Machine-learning estimates, not calculations

{"compound": "wurtzite AlN", "system": "complex of a Ge atom occupying an Al site and a Sr atom occupying an Al site", "method": "ML-estimated HSE06", "remark": "shallow levels aren't counted", "thermodynamic 0/-2 level above the valence band [eV]": 5.11}
{"compound": "rhombohedral LaAlO3", "space_group": "R-3c", "system": "Mg on La's site next to interstitial vanadium (V, which isn't a vacancy)", "method": "estimated HSE", "association energy (isolated defects minus complex) for (Mg_La–vanadium_i)⁻² formed from Mg_La⁻¹ + vanadium_i⁻¹ [eV]": 0.74}
{"compound": "diamond", "system": "Cl at a site normally held by C as a nearest neighbour of an extra C atom between lattice sites", "method": "surrogate HSE06", "complex binding energy for total charge 0 [eV]": 6.18}
{"compound": "hafnon, HfSiO4", "system": "first-neighbour pair formed by Y on the Si sublattice and W at a site normally held by Si", "method": "ML-predicted HSE06", "charge-conserving binding energy for W_Si(+1) + Y_Si(-1) → W_Si–Y_Si(0) [eV]": 0.39}
{"compound": "A-type La2O3", "system": "Ga at a site normally held by O in the first coordination shell of Na occupying one La site", "method": "ML-predicted HSE06", "binding energy (positive if they attract) (Ga_O(-1) + Na_La(-2) → Ga_O–Na_La(-3)) [eV]": 0.25}
{"compound": "monoclinic HfO2", "system": "complex of a Nb atom occupying a Hf site and W substituting for Hf", "method": "estimated HSE06", "remark": "shallow levels aren't counted", "transition level above valence band (0/-1) [eV]": 4.49}
{"compound": "wurtzite ZnO", "system": "C_i interstitial paired with a Ni_i interstitial", "method": "ML-HSE06", "remark": "shallow levels aren't counted", "+1/0 ionization level above the VBM [eV]": 2.21}
{"compound": "BeO", "space_group": "P63mc", "system": "Sr migration by the vacancy mechanism, wurtzite, on Be's site, paired with a vacancy of Be, charge -2", "method": "ML-estimated r2SCAN", "migration barrier [eV]": 2.4}
{"compound": "theta-Al2O3", "system": "complex of the Sr-on-Al substitution and Nb at a site normally held by Al at nearest-neighbour separation", "method": "ML-HSE06", "remark": "shallow levels aren't counted", "ε(+1/0) measured down from the conduction band edge [eV]": 2.8}
{"compound": "zinc-blende GaP", "system": "nearest-neighbour configuration of Nb substituting for Ga and N at a site normally held by P", "method": "estimated HSE06", "binding energy, neutral complex from neutral partners [eV]": 0.46}
{"compound": "fluorite CaF2", "system": "V_F-C_i pair", "method": "ML-estimated HSE06", "remark": "shallow levels aren't counted", "E(+2/+1) − E_VBM [eV]": 3.93}
{"compound": "CdTe", "space_group": "F-43m", "system": "interstitially diffusing Ar in the 0 charge state, zinc-blende", "method": "ML-predicted r2SCAN", "long-range migration barrier [eV]": 0.72}
{"compound": "bixbyite In2O3", "system": "first-neighbour pair formed by the Br-on-O substitution and the Cu-on-In substitution", "method": "surrogate HSE06", "remark": "shallow levels aren't counted", "thermodynamic charge transition level (+1/0) from the valence band [eV]": 1.37}
{"compound": "TiO2", "space_group": "I41/amd", "system": "interstitial Al atom in charge state +1, anatase", "method": "ML-r2SCAN", "diffusion barrier [eV]": 1.26}
{"compound": "cubic InP", "space_group": "F-43m", "system": "interstitial Na in the first coordination shell of one Se atom in place of a host P atom", "method": "ML-estimated HSE06", "complex binding energy, Se_P(+1) + Na_i(+1) → Se_P–Na_i(+2) [eV]": -0.39}
{"compound": "alpha-quartz GeO2", "space_group": "P3121", "system": "F in place of one O atom next to Fe replacing a Ge atom", "method": "surrogate HSE06", "remark": "shallow levels aren't counted", "(+1/0) level measured from the valence band maximum [eV]": 2}
{"compound": "monoclinic Ga2O3", "system": "nearest-neighbour pair of the W_Ga substitutional defect and the Ga interstitial", "method": "ML-predicted HSE06", "remark": "shallow levels aren't counted", "thermodynamic charge transition level (+6/+5) from the valence band [eV]": 1.02}
{"compound": "MgO", "system": "interstitial Cl [-1], rock-salt", "method": "surrogate r2SCAN", "hopping barrier for long-range diffusion [eV]": 1.63}
{"compound": "ZB GaAs", "system": "nearest-neighbour pair of an interstitial H atom and the C_Ga substitutional defect", "method": "estimated HSE06", "binding energy with the Fermi level at the conduction band's bottom [eV]": 1.93}
{"compound": "bulk hexagonal BN", "system": "Al substituting for B paired with a Li atom at an interstitial site", "method": "estimated HSE06", "binding energy for E_F pinned at the conduction band's bottom [eV]": 2.36}
{"compound": "diamond cubic Si", "space_group": "Fd-3m", "system": "Ni occupying one Si site in the first coordination shell of interstitial H", "method": "ML-predicted HSE06", "complex binding energy with E_F at mid-gap [eV]": 1.35}
{"compound": "2H-WS2", "system": "fluorine in place of one sulfur atom paired with substitutional oxygen on the sulfur sublattice", "method": "surrogate HSE06", "equilibrium binding energy at mid-gap [eV]": 0.33}
{"compound": "monoclinic ZrO2", "space_group": "P21/c", "system": "substitutional Ba on the Zr sublattice next to a W_Zr substitution", "method": "ML-predicted HSE06", "binding energy (positive if they attract) (between neutral defects) [eV]": 4.46}
{"compound": "Hf0.5Zr0.5O2 in hafnia's polar orthorhombic form, with Hf and Zr in alternate (001) planes", "system": "B_Hf-O_i pair", "method": "ML-predicted HSE06", "remark": "shallow levels aren't counted", "+2/+1 level, VBM-referenced [eV]": 0.8}